At the ML-r2SCAN+rVV10 with HSE06 band edges level, a cementite-type Cr3C(001)/wurtz-stannite Cu2HgSiS4(010) stack (remark: this method failed a lab check) shows an electron barrier of 0.70 eV. At the ML-r2SCAN+rVV10 with HSE06 band edges level, a cubic ScAs(100)/rock-salt NaI(100) stack (remark: this method failed a lab check) shows an electron barrier of 2.13 eV.